Estimated by a model fitted to DFT

| Crystal | Functional | Remark | Work of separation [J/m²] |
|---|---|---|---|
| C(111) [Fd-3m] with a Li₃As(10-10) [P6₃/mmc] overlayer | ML-estimated r2SCAN+rVV10 | - | 1.66 |
| NbGa₃(112) [I4/mmm] with a TiAl₃(101) [I4/mmm] overlayer | ML-estimated r2SCAN+rVV10 | - | 3.01 |
| Pa-3 PdSb2(111) on P63/mmc C(0001) | ML-estimated r2SCAN+rVV10 | - | 0.56 |
| ZnIn₂Se₄(100) [I-4] with a PaAs₂(001) [P4/nmm] overlayer | ML-estimated r2SCAN+rVV10 | this method failed a lab check: work of separation | 0.69 |
| MgGeN₂(010) [Pna2₁] with an YbHg(110) [Pm-3m] overlayer | ML-estimated r2SCAN+rVV10 | this method failed a lab check: work of separation | 1.62 |
| Pd₂Ge(11-21) [P-62m] with a NiSi(111) [Pnma] overlayer | ML-estimated r2SCAN+rVV10 | - | 3.04 |
| CaCN₂(11-20) [R-3m] with an In(110) [I4/mmm] overlayer | ML-estimated r2SCAN+rVV10 | this method failed a lab check: work of separation | 0.52 |
| AgInO₂(01-12) [R-3m] with a W(100) [Im-3m] overlayer | ML-estimated r2SCAN+rVV10 | this method failed a lab check: work of separation | 3.17 |
| CoSi₂(110) [Fm-3m] with a Bi(0001) [R-3m] overlayer | ML-estimated r2SCAN+rVV10 | - | 1.06 |
| NbN(10-10) [P-6m2] with a NiMnSb(111) [F-43m] overlayer | ML-estimated r2SCAN+rVV10 | - | 2.73 |
| RbCl(100) [Fm-3m] with a La(0001) [P6₃/mmc] overlayer | ML-estimated r2SCAN+rVV10 | this method failed a lab check: work of separation | 0.3 |
| RbLuS₂(0001) [R-3m] with a Ru(0001) [P6₃/mmc] overlayer | ML-estimated r2SCAN+rVV10 | this method failed a lab check: work of separation | 0.43 |
| Zr₂Se(010) [Pnnm] with a Ni₂B(110) [I4/mcm] overlayer | ML-estimated r2SCAN+rVV10 | - | 3.69 |
| AlInN₂(010) [Pmc2₁] [wurtzite (10-10)] with a TlF(100) [Pbcm] overlayer | ML-estimated r2SCAN+rVV10 | - | 0.67 |
| Pt(111)/TiC(110) | ML-estimated r2SCAN+rVV10 | this method has passed no lab check, and failed one on pairs that react | 4.98 |
| V(110) [Im-3m] with a Sc₅Ge₃(10-11) [P6₃/mcm] overlayer | ML-estimated r2SCAN+rVV10 | - | 3.06 |
| VB₂(10-12) [P6/mmm] with a RuO₂(100) [P4₂/mnm] overlayer | ML-estimated r2SCAN+rVV10 | - | 3.7 |
| Mg₂Ge(111) [Fm-3m] with a WO₃(001) [P4/nmm] overlayer | ML-estimated r2SCAN+rVV10 | - | 1.15 |
| ScF₃(110) [Pm-3m] with a BaSnF₆(01-12) [R-3] overlayer | ML-estimated r2SCAN+rVV10 | - | 0.9 |
| Bi₂Al₄O₉(010) [Pbam] with a PbTiO₃(100) [Pm-3m] overlayer | ML-estimated r2SCAN+rVV10 | - | 0.87 |
| R-3m RbSmO2(0001) on Pnnm InS(101) | ML-estimated r2SCAN+rVV10 | - | 0.44 |
| Ca₂ZnN₂(001) [I4/mmm] with an AlAs(100) [F-43m] overlayer | ML-estimated r2SCAN+rVV10 | - | 1.51 |
| RuS₂(100) [Pa-3] with a HfGeO₄(001) [I4₁/a] overlayer | ML-estimated r2SCAN+rVV10 | - | 0.64 |
| Au(111) [Fm-3m] with a PdSi(111) [Pnma] overlayer | ML-estimated r2SCAN+rVV10 | - | 2.32 |